Estimates for ideal, clean interfaces

At the ML-r2SCAN+rVV10 level, rhombohedral Sr₃P₂O₈(011̄5) covered by tetragonal CoSn₂(101) (remark: this method failed a lab check: work of separation) shows a work of separation of 0.58 J/m². According to ML-r2SCAN+rVV10, fcc Pd(100) covered by cubic PrB₆(111) has a work of separation of 3.09 J/m². At the ML-r2SCAN+rVV10 level, orthorhombic InBr(010) covered by hexagonal CrSi₂(101̄0) shows a work of separation of 1.28 J/m². According to ML-r2SCAN+rVV10, tetragonal PbClF(001) covered by cubic V₃Ge(100) (remark: this method failed a lab check: work of separation) has a work of separation of 1.07 J/m². At the ML-r2SCAN+rVV10 level, I4/mmm TiGa3(101) on Pna21 BeSiN2(010) (remark: this method failed a lab check: work of separation) shows a work of separation of 1.83 J/m². At the ML-r2SCAN+rVV10 level, trigonal BeF₂(101̄0) covered by trigonal GaAsO₄(011̄2) shows a work of separation of 1.58 J/m². At the ML-r2SCAN+rVV10 level, rhombohedral RbHoO₂(0001) covered by 4H-CdBr₂(0001) shows a work of separation of 0.23 J/m². According to ML-r2SCAN+rVV10, double perovskite Ca₃WO₆(010) covered by cubic YNiBi(110) has a work of separation of 1.26 J/m². According to ML-r2SCAN+rVV10, trigonal SrGeTeO₆(112̄2) covered by α-Al(100) (remark: this method failed a lab check: work of separation) has a work of separation of 1.91 J/m². According to ML-r2SCAN+rVV10, wurtzite CuI(101̄0) covered by rhombohedral RbHoS₂(0001) has a work of separation of 0.27 J/m². According to ML-r2SCAN+rVV10, orthorhombic Sr₂Sn(100) covered by tetragonal Hf₃Ge₂(110) (remark: this method failed a lab check: work of separation) has a work of separation of 1.67 J/m². According to ML-r2SCAN+rVV10, P63/mmc CrSb(0001) on P3121 BiPO4(0001) (remark: this method failed a lab check: work of separation) has a work of separation of 1.73 J/m². According to ML-r2SCAN+rVV10, orthorhombic Pd₃B(110) covered by cubic V₃Sb(100) has a work of separation of 4.09 J/m². At the ML-r2SCAN+rVV10 level, β-BeO₂H₂(011) covered by hexagonal BeO(101̄0) shows a work of separation of 1.02 J/m². According to ML-r2SCAN+rVV10, tetragonal Ta₃B₂(111) covered by bcc Cr(110) has a work of separation of 4.48 J/m². At the ML-r2SCAN+rVV10 level, F-43m TaRuSb(110) on Pna21 BiInO3(010) shows a work of separation of 2.61 J/m². At the ML-r2SCAN+rVV10 level, Fm-3m Ir2P(110) on P63/mmc BaNiO3(10-10) (remark: this method failed a lab check: work of separation) shows a work of separation of 0.6 J/m². According to ML-r2SCAN+rVV10, Fm-3m Ni(111) on Pm-3n Nb3Ge(111) has a work of separation of 3.78 J/m². According to ML-r2SCAN+rVV10, P63mc Ru7B3(11-20) on P42/mnm ZnF2(100) (remark: this method failed a lab check: work of separation) has a work of separation of 1.12 J/m². According to ML-r2SCAN+rVV10, the Cd(0001)/TaSi₂(101̄1) interface (remark: this method has passed no lab check, and failed one on pairs that react) has a work of separation of 1.58 J/m². At the ML-r2SCAN+rVV10 level, cubic KCl(100) covered by hexagonal Ti(101̄0) (remark: this method failed a lab check: work of separation) shows a work of separation of 0.83 J/m². At the ML-r2SCAN+rVV10 level, orthorhombic HfGeTe₄(010) covered by orthorhombic BaTiO₃(010) shows a work of separation of 0.34 J/m². At the ML-r2SCAN+rVV10 level, Au(001) on TiSi-ended Ti5Si3(0001) (Mn5Si3 structure) (remark: this method has passed no lab check, and failed one on pairs that react) shows a work of separation of 2.77 J/m². At the ML-r2SCAN+rVV10 level, orthorhombic TcP₃(100) covered by α-W(100) (remark: this method failed a lab check: work of separation) shows a work of separation of 4.33 J/m².